Calculated results with some random noise added

[approximate HSE06] monoclinic HfO2 (space group P21/c), O monovacancy next to an empty Hf lattice site (remark: v_Hf(-4) may not be converged): fixed-charge binding energy (q = -3) = 2.17 eV
[approximate HSE06] wurtzite GaN, As on the N site paired with C substituting for N: ε(+1/0) referenced to the valence band edge = 1.21 eV
[approximate HSE06] wurtzite AlN (space group P63mc), nearest-neighbor pair of a vacancy on the Al site and O substituting for N (remark: v_Al can rearrange into a lower defect): binding energy (positive if they attract) (O_N(+1) + v_Al(-2) → O_N–v_Al(-1)) = 2.36 eV
[approximate HSE06] quartz (SiO2) (space group P3221), single B atom replacing Si with a single Hf atom replacing Si as its nearest neighbour: depth of the 0/-1 level below the CBM = 5.75 eV
[approximate HSE06] crystalline InGaZnO4, with Ga and Zn ordered in rows, V_Zn vacancy beside Al at a Ga site (remark: the host may rearrange around Al_Ga–v_Zn(+1); a lower state of Al_Ga–v_Zn(+1) may be missing; Al_Ga–v_Zn can rearrange into a lower defect): +1/-2 level relative to the VBM = 1.29 eV
[approximate HSE06] ZB GaAs, magnesium replacing a gallium atom next to tin in place of one gallium atom: neutral complex dissociation energy = 1.2 eV
[approximate HSE06] monoclinic ZrO2 (space group P21/c), Nb at a Zr site next to a H interstitial: transition level above valence band (0/-1) = 4.06 eV
[approximate HSE06] diamond, one C atom in an interstitial position paired with Ge on the C sublattice at nearest-neighbour distance (remark: Ge_C–C_i(-2) may not be converged): E(-1/-2) − E_VBM = 5.03 eV
[approximate HSE06] diamond cubic Si (space group Fd-3m), complex of a vacant silicon site and interstitial fluorine: association energy for v_Si(0) + F_i(-1) → v_Si–F_i(-1) = 2.55 eV
[approximate HSE06] HfSiO4 (space group I41/amd), +6 state of the interstitial W atom, zircon-type: migration energy (along [0 0 1]) = 1.25 eV
[approximate HSE06] cubic BAs (space group F-43m), As at a site normally held by B adjacent to one Si atom in place of a host B atom: binding energy in the neutral charge state = 0.71 eV
[approximate HSE06] zinc-blende SiGe (space group F-43m), nearest-neighbor pair of a V_Si vacancy and a B atom occupying a Si site, an ordered alloy (remark: B_Si–v_Si(+1) can rearrange into a lower defect; B_Si–v_Si can rearrange into a lower defect): +1/0 ionization level above the VBM = 0.79 eV
[approximate HSE06] beta-Si3N4, Ti at a Si site next to interstitial H: energy of the 0/-1 transition below the conduction band bottom = 1.95 eV
[approximate HSE06] rutile SnO2 (space group P42/mnm), nearest-neighbour pair of F substituting for O and the V_Sn defect (remark: the host may rearrange around F_O–v_Sn(0); F_O–v_Sn can rearrange into a lower defect): thermodynamic 0/-2 level above the valence band = 2.04 eV
[approximate HSE06] germanium, C atom occupying a Ge site next to a Sb atom occupying a Ge site: complex binding energy with E_F at mid-gap = -0.05 eV
[approximate HSE06] 4H-SiC, 1NN complex of a single O interstitial with an extra H atom between lattice sites: binding energy (positive if they attract) (Fermi level at mid-gap) = 2.15 eV